formula	space group	functional	estimated bandgap energy [eV]
tetragonal ordered Sr2MgCd2Te3.75S1.25	#119	ML-G0W0 with spin-orbit coupling	2.3
monoclinic Ti2Fe5HfB2	#6	ML-HSE06	0.0